{"formula": "Ac2 Ir1 O8 Rh1", "sg": "#2", "case": "at 300 K", "xc": "ML-DFT-r2SCAN", "isotopically pure lattice thermal conductivity [W/(m K)]": 5.0}
{"formula": "BaMo/amorphous zirconia interface", "xc": "ML-DFT-r2SCAN", "remark": "a learned potential made the glass; this method failed a lab check", "effective work function [eV]": 3.56}
{"formula": "Cs1 Ni2 Se3", "sg": "#63", "xc": "ML-DFT-r2SCAN", "estimated band gap [eV]": 0.00}
{"formula": "Hf1 Na2 S3", "sg": "#12", "xc": "ML-r2SCAN+rVV10, quasi-harmonic to first order", "mean linear thermal expansion at 300 K by r2SCAN [10⁻⁶/K]": 18.6}
{"formula": "HfNiPb", "sg": "F-43m", "case": "Ni vacancy", "xc": "ML-r2SCAN with HSE06 band edges", "remark": "further charges may be stable", "transition level above valence band (0/-1) [eV]": 0.22}
{"formula": "amorphous Ge28Sb15Se57", "xc": "ML-r2SCAN with HSE06's shift", "remark": "a learned potential made the glass; this method failed a lab check", "estimated Tauc gap [eV]": 1.22}
{"formula": "(001)-oriented Ga1 Mg2 Zn1 surface", "sg": "#11", "xc": "ML-DFT-r2SCAN", "work function [eV]": 3.67}
{"formula": "(021)-oriented Au1 Cu1 Rh1 Si4 Ti8 surface", "sg": "#63", "xc": "ML-DFT-r2SCAN", "surface energy [J/m²]": 1.99}